Machine-learning estimates, not calculations

{"compound": "CuAu-I ordered InGaAs2", "space_group": "P-4m2", "system": "Br on As's site next to Ti on In's site, an ordered alloy", "method": "estimated hybrid DFT (HSE06)", "pairing energy ((Br_{As}-Ti_{In})³⁺ formed from Br_{As}²⁺ + Ti_{In}⁺, positive = bound) [eV]": -0.69}
{"compound": "hexagonal La₂O₃", "space_group": "#164", "system": "Cl substituting for O adjacent to Sr substituting for La (Cl_{O}–Sr_{La})", "method": "surrogate hybrid DFT (HSE06)", "remark": "shallow levels aren't counted", "ε(-/2-) − Ev [eV]": 5.23}
{"compound": "rock-salt MgO", "system": "Cᵢ migration, 2- charge state", "method": "surrogate hybrid DFT (HSE06)", "migration barrier [eV]": 2.33}
{"compound": "bixbyite In₂O₃", "space_group": "#206", "system": "In vacancy adjacent to a Mn interstitial defect (V_{In}–Mnᵢ)", "method": "ML-predicted hybrid DFT (HSE06)", "pairing energy ((V_{In}-Mnᵢ)⁻ formed from V_{In}³⁻ + Mnᵢ²⁺, positive = bound) [eV]": 4.51}
{"compound": "alpha-Al₂O₃", "space_group": "#167", "system": "Al interstitial adjacent to an O interstitial (Alᵢ–Oᵢ)", "method": "ML-estimated hybrid DFT (HSE06)", "pairing energy ((Alᵢ-Oᵢ)⁻ formed from Alᵢ⁺ + Oᵢ²⁻, positive = bound) [eV]": 1.94}
{"compound": "HfZrO4", "space_group": "Pc", "system": "S on O's site next to W on Hf's site, an ordered alloy", "method": "estimated hybrid DFT (HSE06)", "remark": "shallow levels aren't counted", "ε(2+/+) − Ev [eV]": 3.19}
{"compound": "diamond cubic Si", "system": "Ag substitutional adjacent to a Cl interstitial defect (Ag_{Si}–Clᵢ)", "method": "surrogate hybrid DFT (HSE06)", "remark": "shallow levels aren't counted", "ε(+/0) − Ev [eV]": 0.38}
{"compound": "tetragonal ZrO₂", "system": "Pdᵢ migration, neutral charge state", "method": "surrogate DFT (r2SCAN)", "migration barrier [eV]": 1.35}
{"compound": "BN", "space_group": "P63/mmc", "system": "Cu migration by the interstitial mechanism, hexagonal, charge -1", "method": "ML-DFT (r2SCAN)", "migration barrier [eV]": 0.15}
{"compound": "SiC", "space_group": "F-43m", "system": "Hf migration by the interstitial mechanism, 3C, charge 0", "method": "ML-DFT (r2SCAN)", "migration barrier [eV]": 1.74}
{"compound": "zinc-blende GaAs", "space_group": "F-43m", "system": "Cu on Ga's site next to Mg on Ga's site", "method": "ML-predicted hybrid DFT (HSE06)", "pairing energy ((Cu_{Ga}-Mg_{Ga})⁻ formed from Cu_{Ga}⁰ + Mg_{Ga}⁻, positive = bound) [eV]": 0.07}
{"compound": "rhombohedral LaAlO₃", "system": "Sn substituting for Al adjacent to a C interstitial defect (Sn_{Al}–Cᵢ)", "method": "ML-predicted hybrid DFT (HSE06)", "remark": "shallow levels aren't counted", "ε(-/2-) − Ev [eV]": 5.06}
{"compound": "diamond-cubic Ge", "system": "As substitutional adjacent to a Co interstitial defect (As_{Ge}–Coᵢ)", "method": "estimated hybrid DFT (HSE06)", "pairing energy (Fermi energy at the valence band edge, positive = bound) [eV]": -0.38}
{"compound": "zinc-blende ZnTe", "system": "Coᵢ migration, 3+ charge state", "method": "ML-predicted DFT (r2SCAN)", "migration barrier [eV]": 0.76}
{"compound": "zinc-blende InP", "space_group": "#216", "system": "Na substituting for In adjacent to the In vacancy (Na_{In}–V_{In})", "method": "surrogate hybrid DFT (HSE06)", "remark": "shallow levels aren't counted", "ε(3-/4-) − Ev [eV]": 1.34}
{"compound": "2H-WS₂", "space_group": "#194", "system": "Mo substituting for W adjacent to Ti substituting for W (Mo_{W}–Ti_{W})", "method": "estimated hybrid DFT (HSE06)", "remark": "shallow levels aren't counted", "ε(0/-) − Ev [eV]": 0.15}
{"compound": "monoclinic HfO2", "space_group": "P21/c", "system": "Se on O's site next to interstitial K", "method": "ML-predicted hybrid DFT (HSE06)", "pairing energy ((Se_{O}-Kᵢ)⁷⁺ formed from Se_{O}⁶⁺ + Kᵢ⁺, positive = bound) [eV]": -1.07}
{"compound": "sinoite (Si₂N₂O)", "system": "B substituting for Si adjacent to Zr substituting for Si (B_{Si}–Zr_{Si})", "method": "ML-predicted hybrid DFT (HSE06)", "remark": "shallow levels aren't counted", "ε(-/2-) − Ev [eV]": 6.25}
{"compound": "quartz (SiO₂)", "space_group": "#154", "system": "Be substituting for Si adjacent to F substituting for O (Be_{Si}–F_{O})", "method": "ML-estimated hybrid DFT (HSE06)", "pairing energy ((Be_{Si}-F_{O})⁻ formed from Be_{Si}²⁻ + F_{O}⁺, positive = bound) [eV]": 4.44}
{"compound": "InGaZnO₄", "space_group": "#10", "system": "In-on-O antisite adjacent to Na substituting for Ga (In_{O}–Na_{Ga}), atomically ordered alloy", "method": "surrogate hybrid DFT (HSE06)", "pairing energy (Fermi energy at the conduction band edge, positive = bound) [eV]": 0.61}
{"compound": "2H-WSe₂", "system": "Hf substituting for W adjacent to the W vacancy (Hf_{W}–V_{W})", "method": "estimated hybrid DFT (HSE06)", "pairing energy ((Hf_{W}-V_{W})³⁻ formed from Hf_{W}²⁻ + V_{W}⁻, positive = bound) [eV]": 0.16}
{"compound": "C", "space_group": "Fd-3m", "system": "W migration by the interstitial mechanism, diamond-cubic, charge +2", "method": "ML-predicted hybrid DFT (HSE06)", "migration barrier [eV]": 3.41}
{"compound": "cubic AlAs", "system": "Mo substituting for Al adjacent to a Be interstitial defect (Mo_{Al}–Beᵢ)", "method": "ML-predicted hybrid DFT (HSE06)", "remark": "shallow levels aren't counted", "ε(2+/+) − Ev [eV]": 0.73}
{"compound": "zincite (ZnO)", "system": "Sn substituting for Zn adjacent to a vanadium interstitial defect", "method": "ML-predicted hybrid DFT (HSE06)", "remark": "shallow levels aren't counted", "ε(4+/3+) − Ev [eV]": 1.22}